Output of a DFT surrogate for possibly hypothetical materials:

Within ML-r2SCAN meta-GGA, SrCu3Si2 (strontium copper silicide) in I-4c2 is found to have a reflectance at the dip of 36.0 %.
V4AlGaN2 in P-6m2 was studied in ML-r2SCAN meta-GGA, where its reflectance at the dip equals 47.4 %.
Y3Mg3Ta2Ag in P-62m was studied in ML-r2SCAN meta-GGA, where its reflectance at the dip equals 56.6 %.
Within ML-r2SCAN meta-GGA, the Hf-Zr-Al compound HfZr5Al3 in P63/mcm is found to have a reflectance at the dip of 48.6 %.
Ta3Te4Se2 in P3m1 was studied in ML-r2SCAN+rVV10, where its reflectance at the dip equals 30.3 %.
SrMo2Si2B in P4/mmm was studied in ML-r2SCAN meta-GGA, where its reflectance at the dip equals 41.9 %.
Y2Mg2CuNi2Ag in Pmm2 was studied in ML-r2SCAN meta-GGA, where its reflectance at the dip equals 55.5 %.
HfV3Ga11NiRu2 in C2/m was studied in ML-r2SCAN meta-GGA, where its reflectance at the dip equals 47.9 %.
MnV3CrAg6O9 in I41/amd was studied in ML-r2SCAN meta-GGA, where its reflectance at the dip equals 22.1 %.
Within ML-r2SCAN meta-GGA, the Th-La compound ThLa3 in Fm-3m is found to have a reflectance at the dip of 70.5 %.
CaNIn in P-62m was studied in ML-r2SCAN meta-GGA, where its reflectance at the dip equals 29.6 %.
Y2Fe3SiSn4Ru2 in P4/mmm was studied in ML-r2SCAN meta-GGA, where its reflectance at the dip equals 43.4 %.
HfRuGe (hafnium ruthenium germanide) in P-62m was studied in ML-r2SCAN meta-GGA, where its reflectance at the dip equals 46.0 %.
the Mn-Ni-Zn compound MnNi3Zn4 in Immm was studied in ML-r2SCAN meta-GGA, where its reflectance at the dip equals 45.1 %.
Within ML-r2SCAN meta-GGA, La3Ge3B2 in Cmcm is found to have a reflectance at the dip of 41.3 %.
Sc6SbAg5 in Cmmm was studied in ML-r2SCAN+rVV10, where its reflectance at the dip equals 34.3 %.
the Y-Rh-Ir-Ga compound Y3Rh2IrGa3 in P-62m was studied in ML-r2SCAN meta-GGA, where its reflectance at the dip equals 44.4 %.
LaNiIrGe2 (lanthanum nickel iridium germanide) in P4/nmm was studied in ML-r2SCAN meta-GGA, where its reflectance at the dip equals 43.1 %.
BaPd4Cu8 in I4/mmm was studied in ML-r2SCAN meta-GGA, where its reflectance at the dip equals 48.2 %.
zirconium monoxide (ZrO) in Fm-3m was studied in ML-r2SCAN meta-GGA, where its reflectance at the dip equals 64.6 %.
Within ML-r2SCAN meta-GGA, Sr3Ti2Ni9Ge6Pd3 in I-4m2 is found to have a reflectance at the dip of 47.7 %.
Within ML-r2SCAN meta-GGA, Ti2IrGa2 in P4/mbm is found to have a reflectance at the dip of 47.8 %.
In2BiS (indium bismuth sulfide) in R3m was studied in ML-r2SCAN+rVV10, where its reflectance at the dip equals 49.0 %.
Within ML-r2SCAN meta-GGA, Co5B2P in I4/mcm is found to have a reflectance at the dip of 43.9 %.